Estimates, from a fitted model

# ML-estimated forbidden gap [electron volts]; ML-estimated Debye temperature [K]; ML-estimated volume per atom [Å³]; ML-estimated formation energy [eV/atom]; ML-estimated thermal conductivity λ [W/(m K)]
CuMo0.92Re0.08O4 = 2.15 380 12.14 -1.59 2.99
Ca2ClCsSe2 = 3.98 230 30.8 -2.22 1.72
Cl3FeIn2O3 = 2.49 240 18.45 -1.60 4.02
InS12ScZn9 = 2.94 310 20.6 -1.09 3.03
In2Se5Sn2 = 1.17 180 26.6 -0.51 0.71
BaSTeZn = 2.24 220 28.4 -1.49 0.94
AlGa6GePSe10 = 2.09 250 24.5 -0.75 1.35
Li3MnHN3 (space group R-3) = 1.65 500 9.97 -0.53 5.3
Ag5O30Ta11 = 3.65 330 12.09 -2.62 2.80
Sb1.96Ce0.04Te3 = 0.27 160 32.0 -0.15 1.19
Si0.02Ge0.98 = 0.74 370 22.7 -0.03 16.8
H6Li2O6Pd = 2.62 470 7.94 -1.23 2.06
K6Ta1.91Nb2.09S25 = 1.97 210 24.8 -0.91 0.95
Al6Cd3PtS14 = 2.68 300 21.9 -1.11 1.85
NaS2Sc0.74Yb0.26 = 2.54 360 20.3 -1.99 2.57
K6S25Ta4 = 2.14 200 24.7 -0.91 1.11